formula; symmetry; functional; K0 [GPa]
VMnRu; P3m1; ML-r²SCAN+rVV10; 186